Surrogate-model predictions

ML-estimated HSE06 run on ferroelectric orthorhombic HfO2, Be_Hf-Cr_i complex (remark: shallow levels aren't counted) finished: ε(+2/+1) referenced to the valence band edge = 1.81 eV
ML-estimated HSE06 run on 4H-SiC, interstitial C next to interstitial Cu (remark: shallow levels aren't counted) finished: +1/0 level, VBM-referenced = 1.67 eV
ML-estimated HSE06 run on silicon, complex of O in place of one Si atom and a Be interstitial (remark: shallow levels aren't counted) finished: transition level for +1/0 relative to the VBM = 0.63 eV
ML-estimated HSE06 run on β-Ga2O3, K on Ga's site next to N on O's site (remark: shallow levels aren't counted) finished: +3/+2 level, VBM-referenced = 1.18 eV
ML-HSE06 run on alpha-quartz GeO2 in P3121, Hf on Ge's site next to Nb on Ge's site (remark: shallow levels aren't counted) finished: +1/0 ionization level above the VBM = 4.5 eV
ML-predicted HSE06 run on zircon, ZrSiO4, nearest-neighbour pair of an interstitial Li atom and the P-on-Si substitution (remark: shallow levels aren't counted) finished: thermodynamic charge transition level (+2/0) from the valence band = 4.85 eV
estimated HSE06 run on HfZrO4 in Pc, substitutional Li on the Hf site paired with substitutional B on the Zr site at nearest-neighbour distance, an ordered alloy (remark: shallow levels aren't counted) finished: ε(0/-1) above the valence band maximum = 1.33 eV
surrogate HSE06 run on cubic In2O3, Mg on In's site next to Se on O's site (remark: shallow levels aren't counted) finished: transition level above valence band (+3/+1) = 1.28 eV
estimated HSE06 run on bixbyite Y2O3, N on O's site next to Nb on Y's site (remark: shallow levels aren't counted) finished: ε(+2/+1) − E_V = 1.4 eV
surrogate HSE06 run on hexagonal La2O3, C in place of one O atom paired with a vacancy on the O site (remark: shallow levels aren't counted) finished: E(0/-1) − E_VBM = 4.23 eV
surrogate HSE06 run on wurtzite ZnO in P63mc, nearest-neighbour pair of Cu at an interstitial site and P occupying one O site (remark: shallow levels aren't counted) finished: ε(+2/+1) referenced to the valence band edge = 0.53 eV
ML-predicted HSE06 run on α-quartz SiO2, nearest-neighbor pair of a vacancy on the silicon site and zinc at a silicon site (remark: shallow levels aren't counted) finished: +1/0 level, VBM-referenced = 0.75 eV
ML-HSE06 run on wurtzite AlN, La on Al's site next to Sc on Al's site (remark: shallow levels aren't counted) finished: energy of the 0/-1 transition above the valence band top = 5.53 eV
ML-HSE06 run on InGaZnO4 in P2/m, nearest-neighbour pair of the Mn_In substitutional defect and the Y_Ga substitutional defect, an ordered alloy (remark: shallow levels aren't counted) finished: ε(+2/+1) above the valence band maximum = 0.25 eV
ML-estimated HSE06 run on zinc-blende ZnSe, Ca_Zn-P_Zn pair (remark: shallow levels aren't counted) finished: energy of the +1/-1 transition above the valence band top = 1.78 eV
ML-predicted HSE06 run on zinc-blende GaSb, nearest-neighbor pair of Si at a Sb site and Fe replacing a Ga atom (remark: shallow levels aren't counted) finished: transition level above valence band (-1/-2) = 0.17 eV
ML-estimated HSE06 run on monoclinic ZrO2 in P21/c, Be occupying one Zr site as a nearest neighbour of Nb substituting for Zr (remark: shallow levels aren't counted) finished: -2/-3 ionization level above the VBM = 4.79 eV
ML-HSE06 run on rhombohedral LaAlO3, Li_La-Na_La pair (remark: shallow levels aren't counted) finished: transition level for -3/-4 relative to the VBM = 1.21 eV
ML-predicted HSE06 run on rutile SnO2, single Be atom replacing Sn in the first coordination shell of Cu substituting for Sn (remark: shallow levels aren't counted) finished: transition level for -2/-3 relative to the VBM = 2.09 eV
estimated HSE06 run on α-Al2O3, Ge_Al-Li_Al complex (remark: shallow levels aren't counted) finished: +1/0 ionization level above the VBM = 0.85 eV
ML-predicted HSE06 run on α-GaN, Ge_Ga-Be_i complex (remark: shallow levels aren't counted) finished: ε(+3/+1) − E_V = 2.68 eV